Neither calculated nor measured, every value below is a machine-learned model's estimate of what the named method would find. Some random noise has been added.

For the energy of segregation (dopant at the optimal interface site minus dopant in the semiconductor) of sulfur on the Si sublattice at the PtGe (MnP type)/Si(111) interface (remark: an idealized interface), ML-DFT (r2SCAN) yields -1.2 eV.
The value we adopt for the ML-DFT (r2SCAN) best-site segregation energy (interface minus semiconductor interior) of interstitial molybdenum where Ru meets Si(110) (remark: an idealized interface) is -3.1 eV.
Modelling the tantalum interstitial at the buried interface of VSi2-covered Ge(111) (remark: an idealized interface) with ML-DFT (r2SCAN), one finds that the interfacial dopant segregation energy is -3.48 eV.
If you need the segregation energy (final minus initial energy as the dopant leaves the semiconductor interior for the best interface site) for the Nb3Ge (A15)/SiGe(110) interface with substitutional gallium on the Si site (remark: an idealized interface), ML-DFT (r2SCAN) gives about -0.2 eV.
We consider an interstitial ruthenium atom at the buried interface of RhO2 (relaxed from COD 1538934)-covered Si(110) (remark: an idealized interface), for which the ML-DFT (r2SCAN) segregation energy (minimum dopant energy over interface sites minus its energy within the semiconductor) is about -2.14 eV.
The segregation energy that ML-DFT (r2SCAN) assigns to Ti5Si3 on Ge(110) with substitutional tin at the interface (remark: an idealized interface) is -0.37 eV.
Next is vanadium at an interstitial site at the interface of TiSi2 on SiGe(110) (remark: an idealized interface), where ML-DFT (r2SCAN) puts the interfacial segregation energy at about -2.2 eV.
In the ML-DFT (r2SCAN) description of aluminum on a host lattice site at the junction of YIn (relaxed from COD 1539397) and Si(111) (remark: an idealized interface), the interface segregation energy (lowest-energy interface site minus semiconductor bulk site) is -1.7 eV.
ML-DFT (r2SCAN) puts the segregation energy (best interface site versus semiconductor bulk, negative values favour pile-up) for the arsenic-on-Si substitution at the Si(111) face beneath a layer of La4Rh3 (remark: an idealized interface) at about -1.0 eV.
ML-DFT (r2SCAN) segregation energy (dopant energy at the best interface site minus that inside the semiconductor) for one carbon atom in place of a host Si atom at the plane of contact between Yb and SiGe(110) (remark: an idealized interface): about -0.9 eV.
Here the interface segregation energy (referenced to the dopant inside the semiconductor, negative if the best interface site attracts it) for a single indium atom replacing Si at the boundary between Si(110) and a film of Zn (remark: an idealized interface) is given by ML-DFT (r2SCAN) as -1.8 eV.
According to ML-DFT (r2SCAN), the segregation energy (best interface site versus semiconductor bulk, negative values favour pile-up) for substitutional bismuth at the junction of VRh3 and Si(111) (remark: an idealized interface) equals -1.02 eV.
This section concerns beryllium substituting for Si at the interface of SiGe(001) with an overlayer of a-ScTaO4 (remark: an idealized interface; a learned potential made the glass), whose minimum segregation energy (interface minus semiconductor interior, at the most favourable site) in ML-DFT (r2SCAN) is -1.2 eV.
The entry for substitutional germanium on the Si site located at the Si(001)/YSb boundary (remark: an idealized interface) records the ML-DFT (r2SCAN) segregation energy (minimum dopant energy over interface sites minus its energy within the semiconductor) as -0.08 eV.
